At the ML-r²SCAN+rVV10 on a learned potential's paths level, interstitial Si diffusion in triclinic GeSi₂Te₅ (space group P1̄) (ion charge: 3, path: the easiest) shows a migration barrier of 0.65 eV.
According to ML-r²SCAN on a learned potential's paths, interstitial Ba diffusion in tetragonal Ba₃In₂O₆ (space group I4/mmm) (ion charge: 2, path: the easiest) has a migration barrier of 0.66 eV.
According to ML-r²SCAN+rVV10 on a learned potential's paths, Cd migration by the interstitial mechanism in CdIn2Te4 (space group I-4) (charge: 2, path: the easiest) has a migration barrier of 0.79 eV.
At the ML-r²SCAN on a learned potential's paths level, interstitial O diffusion in monoclinic Au₂Hf₂O₅ (space group C2) (ion charge: 1, path: the easiest) shows a migration barrier of 1.04 eV.
According to ML-r²SCAN+rVV10 on a learned potential's paths, interstitial Li diffusion in tetragonal FrLiS (space group P4/nmm) (ion charge: 1, path: the easiest) has a migration barrier of 0.38 eV.
At the ML-r²SCAN on a learned potential's paths level, migration of the O vacancy in trigonal BaTiMoO₆ (space group P3̄1c) (ion charge: -2, path: the easiest) shows a migration barrier of 0.88 eV.
According to ML-r²SCAN on a learned potential's paths, migration of the Ni vacancy in tetragonal NiAgAs (space group P4/nmm) (path: the easiest) has a migration barrier of 0.91 eV.
At the ML-r²SCAN on a learned potential's paths level, migration of the N vacancy in monoclinic Y₂Si₂N₃ (space group C2/m) (path: the easiest) shows a migration barrier of 2.05 eV.
At the ML-r²SCAN on a learned potential's paths level, migration of the Ca vacancy in triclinic CaHf₂O₅ (space group P1̄) (ion charge: 2, path: the easiest) shows a migration barrier of 2.60 eV.
At the ML-r²SCAN+rVV10 on a learned potential's paths level, migration of the Ag vacancy in tetragonal AgInSe₂ (space group I4̄2d) (ion charge: 1, path: the easiest) shows a migration barrier of 0.55 eV.
According to ML-HSE06 on a learned potential's paths, migration of the Ba vacancy in tetragonal Ba₂HgMoO₆ (space group I4/m) (ion charge: 2, path: the easiest) has a migration barrier of 1.91 eV.
According to ML-HSE06 on a learned potential's paths, interstitial Zn diffusion in cubic ZnAl₂O₄ (space group Fd3̄m) (ion charge: 2, path: the easiest) has a migration barrier of 0.34 eV.